Estimated by a model fitted to DFT

Task: estimate the ML-estimated HSE06 result for an Al–Ag defect pair (AlSi–AgC) in 4H-SiC.
Answer: Eb (positive = bound) for (Ag(C)-Al(Si))¹⁻ from Ag(C)⁰ + Al(Si)¹⁻ 0.59 eV

Task: estimate the ML-HSE06 result for a Sn–N defect pair (SnAl–NO) in alpha-Al₂O₃ (space group R-3c).
Answer: Eb (positive = bound) for p-type limit, EF = Ev -1.3 eV

Task: estimate the surrogate HSE06 result for a Ga–Fe defect pair (GaZn–FeZn) in ZnO.
Answer: Eb (positive = bound) for neutral defects 0.02 eV

Q: What does estimated HSE06 give for Co on Ge's site next to interstitial H in diamond-cubic Ge (space group Fd-3m)?
A: The Eb (positive = bound) for (Co(Ge)-Hᵢ)⁰ from Co(Ge)¹⁻ + Hᵢ¹⁺ is 1.07 eV.

Q: What does ML-HSE06 give for a vacancy–P defect pair (VO–PO) in cubic In₂O₃?
A: The Eb (positive = bound) for neutral defects is 1.94 eV.

Q: What does ML-HSE06 give for a F–Ag defect pair (FO–AgGa) in β-Ga₂O₃ (space group C2/m)?
A: The Eb (positive = bound) for (Ag(Ga)-F(O))⁰ from Ag(Ga)¹⁻ + F(O)¹⁺ is 1.14 eV.

Task: estimate the ML-predicted HSE06 result for an In–Al defect pair (InZr–AlZr) in baddeleyite (ZrO₂).
Answer: Eb (positive = bound) for (Al(Zr)-In(Zr))⁰ from Al(Zr)⁰ + In(Zr)⁰ 1.53 eV

Q: What does ML-estimated HSE06 give for a Na–N defect pair (Naᵢ–N(O)) in monoclinic HfO₂ (space group P2₁/c)?
A: The Eb (positive = bound) for EF = Ev + Eg/2 is 0.37 eV.

Q: What does ML-estimated HSE06 give for interstitial Li next to interstitial Li in diamond cubic Si (space group Fd-3m)?
A: The Eb (positive = bound) for neutral defects is -0.03 eV.

Q: What does ML-estimated HSE06 give for a C–C defect pair (Cᵢ–C(Si)) in β-Si₃N₄?
A: The Eb (positive = bound) for n-type limit, EF = Ec is 0.54 eV.

Task: estimate the ML-HSE06 result for a Mn–F defect pair (Mnᵢ–F(N)) in GaN.
Answer: Eb (positive = bound) for (F(N)-Mnᵢ)²⁺ from F(N)²⁺ + Mnᵢ⁰ 0.39 eV

Q: What does ML-HSE06 give for C on Se's site next to interstitial Cu in zinc-blende ZnSe (space group F-43m)?
A: The Eb (positive = bound) for neutral defects is 2.94 eV.

Task: estimate the estimated HSE06 result for a Si–B defect pair (SiGa–BIn) in CuAu-I ordered In₀.₅Ga₀.₅As (space group P-4m2) (alloy with ordered site occupancy).
Answer: Eb (positive = bound) for (B(In)-Si(Ga))¹⁺ from B(In)⁰ + Si(Ga)¹⁺ -0.07 eV

Q: What does ML-HSE06 give for Se on As's site next to interstitial F in zinc-blende GaAs (space group F-43m)?
A: The Eb (positive = bound) for EF = Ev + Eg/2 is 0.46 eV.

Task: estimate the estimated HSE06 result for C on In's site next to La on In's site in zinc-blende InP (space group F-43m).
Answer: Eb (positive = bound) for (C(In)-La(In))¹⁺ from C(In)¹⁺ + La(In)⁰ 0.48 eV